Estimated by a model fitted to DFT

crystal; theory; remark; work of separation [J/m²]
R-3m B13C2 (0001) on Fm-3m Al (111); ML-r2SCAN+rVV10; -; 2.92
P6/mmm LaZn5(10-10) on Fm-3m YP(100); ML-r2SCAN+rVV10; -; 1.54
P6_3/mmc Ru (0001) on Pnma Ir2Si (001); ML-r2SCAN+rVV10; -; 4.3
Pnnm CuSe2 (001) on P6_3/mmc Os (10-11); ML-r2SCAN+rVV10; -; 3.38
Pmmn Cu3Sn (001) on P-3m1 ZrTe2 (0001); ML-r2SCAN+rVV10; -; 0.48
Fm-3m AgBr (100) on I-42d CuAlTe2 (001); ML-r2SCAN+rVV10; -; 0.37
P4/nmm SnO (001) on Pnma SrCaSn (001); ML-r2SCAN+rVV10; -; 0.49
Fm-3m Co2MnGa (110) on P-3m1 CaI2 (0001); ML-r2SCAN+rVV10; this method failed a lab check: work of separation; 0.3
Fm-3m La (100) on I4/mcm Hf2Ge (101); ML-r2SCAN+rVV10; -; 2.34
P6_3/mmc Co (0001) on P4_2/mcm AgTaF6 (001); ML-r2SCAN+rVV10; this method failed a lab check: work of separation; 0.82
Fd-3m Ge (100) on Pnma CaZrO3 (010); ML-r2SCAN+rVV10; -; 1.15
interface between Ti (0001) and fluorite-type CdF2 (111); ML-r2SCAN+rVV10; this method failed a lab check: a work of adhesion's change between two substrates; 3.17
Fm-3m Cu (110) on Pnma CaMnO3 (010); ML-r2SCAN+rVV10; this method failed a lab check: work of separation; 2.05
P6_3/mmc Zr2InN (0001) on P6_3/mmc Sr (0001); ML-r2SCAN+rVV10; -; 1.84
Fm-3m Rb2PtCl6(110) on P-4m2 InGaP2(100) [zincblende (110)]; ML-r2SCAN+rVV10; -; 0.34
I4/mmm OsAl2 (001) on P4/nmm NdOCl (001); ML-r2SCAN+rVV10; -; 0.4
Pm-3n Mo3Ge (110) on R-3c Ga2O3 (01-12); ML-r2SCAN+rVV10; this method failed a lab check: work of separation; 2.6
P2_12_12_1 Ag2SiO3 (001) on P4_2/mnm MgSb2O6 (001); ML-r2SCAN+rVV10; -; 1.46
I4/mcm Pt3Ge (112) on P6/mmm ZrB2 (0001); ML-r2SCAN+rVV10; -; 4.95
interface between Sn (100) and delafossite-type PdCoO2 (01−11); ML-r2SCAN+rVV10; this method has passed no lab check, and failed one on pairs that react; 1.99
I-42m V3S (110) on Pnma YF3 (010); ML-r2SCAN+rVV10; this method failed a lab check: work of separation; 0.69
Fm-3m Th (111) on Pnnm FeAs2 (001); ML-r2SCAN+rVV10; this method failed a lab check: work of separation; 3.33
Cmcm NbB (010) on Im-3m Ta (111); ML-r2SCAN+rVV10; -; 5
P6/mmm BaAg5 (10-10) on R-3m CuRhO2 (01-12); ML-r2SCAN+rVV10; this method failed a lab check: work of separation; 2.07
Fd-3m Gd2Ti2O7 (100) on I-42m Zr3GeO8 (001); ML-r2SCAN+rVV10; -; 1.93
Pm-3m ScPt3(111) on Fm-3m Na2Te(111); ML-r2SCAN+rVV10; this method failed a lab check: work of separation; 0.89
P63/mmc Sr(0001) on Pmmn Cu3Al(001); ML-r2SCAN+rVV10; -; 1.96
R-3m Pt3Te4 (0001) on Pnma NiSi (001); ML-r2SCAN+rVV10; -; 1.11
I4/mmm VNi3 (101) on Pm-3m Ti3AlN (100); ML-r2SCAN+rVV10; -; 4.39
P-6m2 MoP (10-10) on P4/mbm Hf3Si2 (100); ML-r2SCAN+rVV10; -; 3.3
Pm-3m ScPd3 (100) on Pa-3 PdSb2 (100); ML-r2SCAN+rVV10; -; 2.47
Pm-3m YPt3(100) on P63/mmc InGaO3(11-20); ML-r2SCAN+rVV10; this method failed a lab check: work of separation; 3.21